Rough figures, taken from calculations and perturbed at random

crystal & space group & system & theory & remark & result \\
\hline
HfO2 & Pca21 & substitutional F on the O sublattice next to an O atom at an interstitial site & approximate HSE06 & the host may rearrange around F_O–O_i(+2) & fixed-charge binding energy (q = +2) -0.11 eV \\
Hf0.5Zr0.5O2 in hafnia's polar orthorhombic form, with Hf and Zr in alternate (001) planes & - & complex of Sc substituting for Hf and a Ti atom occupying a Hf site & approximate HSE06 & - & binding energy evaluated at mid-gap -0.17 eV \\
wurtzite GaN & P63mc & complex of C occupying one N site and the Ge_Ga substitutional defect at nearest-neighbour separation & approximate HSE06 & the host may rearrange around C_N(+3) & binding energy for E_F pinned at the valence band's top 0.25 eV \\
sapphire (Al2O3) & - & Y on the Al site next to an extra, interstitial O atom & approximate HSE06 & Y_Al–O_i(-2) is lower with its parts further apart & binding energy for E_F pinned at the conduction band's bottom 0.28 eV \\
4H-SiC & P63mc & P on C's site next to vanadium (V, which isn't a vacancy) on Si's site & approximate HSE06 & - & E$_{bind}$ (isolated defects minus complex) for (P$_{C}$–vanadium$_{Si}$)$^{0}$ formed from P$_{C}^{+}$ + vanadium$_{Si}^{-}$ 1.25 eV \\